# Estimates from a network trained on simulations for possibly hypothetical materials (not first-principles results)

1. NaTaCdO$_{4}$ in Imma, No. 74: ML-DFT (r2SCAN) effective hole mass 2.5 m_0
2. YMnGaSe$_{2}$S$_{2}$ in P-4m2, No. 115: ML-DFT (r2SCAN) effective hole mass 1.5 m_0